formula & functional & remark & φ$_{Bn}$ [eV] \\
\hline
monolayer SnSe2 on Td-WTe2 & ML-r2SCAN+rVV10 with HSE06 band edges & this method failed a lab check & 0.21 \\